Estimates for ideal, clean interfaces

- hexagonal NiAs (10-10)/rhombohedral ZnSnF6 (01-12): ML-r²SCAN+rVV10 (remark: this method failed a lab check: work of separation) interface separation energy 0.3 J m-2
- tetragonal Hf2Ge (112)/cubic TiRu (100): ML-r²SCAN+rVV10 interface separation energy 4.7 J m-2
- hexagonal Ru (0001)/hexagonal Pt2Ge (10-10): ML-r²SCAN+rVV10 interface separation energy 3.9 J m-2
- cotunnite-type BaH2 (100)/tetragonal Zn3P2 (001): ML-r²SCAN+rVV10 interface separation energy 1 J m-2
- cubic Fe (111)/cubic C (111): ML-r²SCAN+rVV10 (remark: this method failed a lab check: work of separation) interface separation energy 4 J m-2
- orthorhombic FeB (001)/cubic CoSi2 (110): ML-r²SCAN+rVV10 interface separation energy 3.6 J m-2
- F-43m ZnTe(100) on Fm-3m MgO(100): ML-r²SCAN+rVV10 interface separation energy 0.6 J m-2
- Fd-3m LaRh2(100) on P21/c ZnAs2(100): ML-r²SCAN+rVV10 (remark: this method failed a lab check: work of separation) interface separation energy 2.1 J m-2